Estimated by a model fitted to DFT

crystal & functional & remark & result \\
\hline
LiPd(10$\bar{1}$0)/CaCd$_2$P$_2$(10$\bar{1}$1) interface & ML-estimated r2SCAN+rVV10 & this method failed a lab check: work of separation & work of separation per unit area 1.93 J/m² \\
Zr$_3$O(0001)/Ti$_2$O(0001) interface & ML-estimated r2SCAN+rVV10 & - & work of separation per unit area 4.22 J/m² \\
TbHg(100)/YSi(001) interface & ML-estimated r2SCAN+rVV10 & - & work of separation per unit area 2.14 J/m² \\
Sr(111)/Pd$_2$Si(10$\bar{1}$1) (Fe2P type) stack & ML-estimated r2SCAN+rVV10 & this method has passed no lab check, and failed one on pairs that react & interface separation energy 2.25 J/m² \\
LaGa$_2$(10$\bar{1}$2)/Rh$_2$S$_3$(100) interface & ML-estimated r2SCAN+rVV10 & this method failed a lab check: work of separation & work of separation per unit area 2.46 J/m² \\
CoSi(110)/Ga$_4$GeO$_8$(001) interface & ML-estimated r2SCAN+rVV10 & this method failed a lab check: work of separation & work of separation per unit area 1.9 J/m² \\
P6/mmm NbB2(10-11) on Fm-3m TaC(100) & ML-estimated r2SCAN+rVV10 & - & work of separation per unit area 2.27 J/m² \\
HfSi(001)/Mo$_2$B(101) interface & ML-estimated r2SCAN+rVV10 & - & work of separation per unit area 3.76 J/m² \\
Ni(110)/Gd$_3$GaO$_6$(110) interface & ML-estimated r2SCAN+rVV10 & this method failed a lab check: work of separation & work of separation per unit area 1.56 J/m² \\
Na(110)/SrZn$_2$P$_2$(0001) interface & ML-estimated r2SCAN+rVV10 & this method failed a lab check: work of separation & work of separation per unit area 0.72 J/m² \\
FeB(210)/VB$_2$(10$\bar{1}$1) interface & ML-estimated r2SCAN+rVV10 & - & work of separation per unit area 3.52 J/m² \\
TiSi$_2$(021) (Cmcm)/PtIn$_2$(111) interface & ML-estimated r2SCAN+rVV10 & - & work of separation per unit area 1.82 J/m² \\
ThTe(110)/Ag$_2$BaS$_2$(0001) interface & ML-estimated r2SCAN+rVV10 & this method failed a lab check: work of separation & work of separation per unit area 1.19 J/m² \\
Y$_5$Si$_3$(10$\bar{1}$0)/Cu(100) interface & ML-estimated r2SCAN+rVV10 & - & work of separation per unit area 3.03 J/m² \\
Rh(111)/LaGaO$_3$(010) (orthorhombic perovskite type) stack & ML-estimated r2SCAN+rVV10 & this method failed a lab check: a work of adhesion's change between two substrates & interface separation energy 2.1 J/m² \\
F-43m ZnTe(110) on R-3m RbDyO2(10-14) & ML-estimated r2SCAN+rVV10 & - & work of separation per unit area 0.48 J/m² \\